Surrogate-model predictions

2H-WS2 (space group P63/mmc), 1NN complex of one F atom in an interstitial position with substitutional Te on the S site
functional: ML-estimated HSE06
E_B (neutral): 0.01 eV

3C-GaP, nearest-neighbour configuration of O at an interstitial site and a single Si atom replacing Ga
functional: ML-predicted HSE06
neutral binding energy: 0.32 eV

baddeleyite-type HfO2, nearest-neighbour pair of N at an interstitial site and the N interstitial
functional: ML-estimated HSE06
binding energy of the pair in charge state -4: -0.04 eV

cubic diamond (C), F_i-H_i pair
functional: ML-predicted HSE06
binding energy (attraction positive) for F_i(-1) + H_i(0) → F_i–H_i(-1): 0.51 eV